Output of a DFT surrogate for real and hypothetical materials:

formula & space group & case & theory & remark & result \\
\hline
orthorhombic LiY$_{5}$Cd$_{3}$S$_{11}$ & Fmmm & - & ML-DFT-r2SCAN & - & r2SCAN electronic dielectric constant 5.7 \\
a-Y-Si-O (cation ratio Y:Si = 76:24) & - & - & ML-DFT-r2SCAN & a learned potential made the glass & predicted band gap including tail states 4.3 eV \\
Ba2MgZn3Ge6Sb8 & Cm & - & ML-r2SCAN+rVV10 & - & E$_{form}$ -0.3 eV atom⁻¹ \\
Sc4GeS4 & Pnma & neutral S vacancy, S-rich & ML-r2SCAN+rVV10 & - & E$_{form}$ 4.3 eV \\
Co3Ga4 & I4/mmm & - & ML-PBEsol + spin-orbit coupling & - & electron-phonon resistivity at 300 K 16 micro-ohm cm \\
cubic YGe$_{3}$N$_{5}$ & P2$_{1}$3 & - & ML-G0W0 with spin-orbit coupling & - & predicted band-gap energy 3.7 eV \\
a-Ge$_{33.9}$Ta$_{2.5}$O$_{42.6}$N$_{21}$ & - & - & ML-DFT-r2SCAN & a learned potential made the glass & E$_{form}$ -1.6 eV atom⁻¹ \\
cubic Fr$_{2}$PoCl$_{6}$ & Fm$\bar{3}$m & - & ML-r2SCAN+rVV10 & - & electron effective mass 0.7 m_e \\
hexagonal Hf$_{3}$Zr$_{3}$FeAl$_{2}$ & P$\bar{6}$2m & - & ML-DFT-r2SCAN & - & Drude plasma frequency 3.2 eV \\
tetragonal GaVO$_{4}$ (gallium orthovanadate) & I4$_{1}$/a & Ga vacancy migration, ion charge: 3, path: the easiest & ML-HSE06 on a learned potential's paths & - & activation energy for migration 1.7 eV \\
amorphous Si33Zn19Te48 & - & - & ML-r2SCAN with HSE06's shift & a learned potential made the glass; this method failed a lab check & predicted Tauc gap 1.2 eV \\
monoclinic Ag$_{2}$ZnPtO$_{4}$ & Pc & (010) face & an ML model of the study of adsorption in HSE06 (starting from r2SCAN's structures) & - & E$_{ads}$ of NH$_{3}$ (HSE06) -1.4 eV \\
MgHf4C5 & I4/m & - & ML-DFT-r2SCAN & - & electron-phonon resistivity at 300 K 14 micro-ohm cm \\
orthorhombic SrNiPtO$_{4}$ & Imma & - & ML-DFT-HSE06 & - & predicted band-gap energy 2.5 eV \\
orthorhombic HfBi$_{3}$ & Immm & (010) face & ML-DFT-r2SCAN & - & E$_{ad}$ of N using r²SCAN -0.7 eV \\
cubic AlIn$_{2}$ & Fm$\bar{3}$m & (111) face & ML-DFT-PBEsol & - & surface energy σ 0.5 J m⁻² \\
amorphous titanium germanium lithium oxide (Ti$_{0.48}$Ge$_{0.27}$Li$_{0.25}$O$_{1.625}$) & - & - & ML-r2SCAN with HSE06's shift & a learned potential made the glass; this method failed a lab check & predicted Tauc gap 4.3 eV \\
monoclinic YLuIn$_{2}$S$_{4}$ & C2 & - & ML-DFT-r2SCAN & without LO-TO splitting & maximum zone-center phonon frequency (no LO-TO splitting) 290 cm^-1 \\
orthorhombic TaCo$_{4}$Ni$_{4}$MoRh$_{2}$ & C222$_{1}$ & - & ML-DFT-r2SCAN & - & E$_{form}$ -0.1 eV atom⁻¹ \\
tetragonal CsAuC$_{2}$ & P4/mmm & (001) face & ML-DFT-r2SCAN & - & r²SCAN adsorption energy of NH$_{3}$ -0.6 eV \\
amorphous Mn-Co-B alloy (35 at.% Co and 20 at.% B, balance Mn) & - & - & ML-DFT-r2SCAN & a learned potential made the glass & mass density 7.0 g/cm³ \\
P2/c ZnWO4(010) on R-3m AgScO2(01-12) & - & - & ML-r2SCAN+rVV10 & this method failed a lab check & work of separation (WoS) 1.0 J m⁻² \\
monoclinic Cd$_{2}$TeS & Cm & N$_{\mathrm{S}}$, in the growth that favours it most & ML-r2SCAN+rVV10 with HSE06 band edges & further charges may be stable & E$_{form}$ (E$_{F}$ at midgap) 2.7 eV \\
tetragonal Ca$_{14}$ZnO$_{15}$ & I4/m & - & ML-DFT-r2SCAN & - & E$_{form}$ -3.1 eV atom⁻¹ \\
monoclinic SrLa$_{5}$F$_{17}$ & Cc & - & ML-DFT-r2SCAN & - & E$_{form}$ -3.9 eV atom⁻¹ \\
Zr$_{3}$Nb–amorphous Al$_{2}$O$_{3}$ interface & - & - & ML-DFT-r2SCAN & a learned potential made the glass; this method failed a lab check & effective work function 3.7 eV \\
trigonal Ca$_{10}$GePdN$_{6}$ & P3m1 & - & ML-DFT-r2SCAN & - & Drude plasma frequency 1.6 eV \\
a-Si$_{30.2}$Bi$_{8}$Ca$_{3.8}$O$_{22.1}$N$_{36}$ & - & - & ML-r2SCAN+rVV10 & a learned potential made the glass & mass density 4.1 g/cm³ \\
Tl(0001)/Ta-ended Ta$_{2}$AlC(0001) interface & - & - & ML-r2SCAN+rVV10 & this method failed a lab check & interfacial cleavage energy 2.4 J m⁻² \\
monoclinic Fe$_{3}$Sb$_{7}$TeAs$_{3}$S$_{9}$ & C2/m & - & ML-r2SCAN+rVV10 & - & shear elastic modulus 22 GPa \\
rhombohedral ScCo$_{3}$Si$_{7}$ & R$\bar{3}$c & (0001) face & ML-DFT-r2SCAN & - & surface energy σ 1.8 J m⁻² \\
cubic Li$_{3}$Hg & Fm$\bar{3}$m & - & ML-PBEsol + spin-orbit coupling & - & electron-phonon resistivity at 300 K 21 micro-ohm cm \\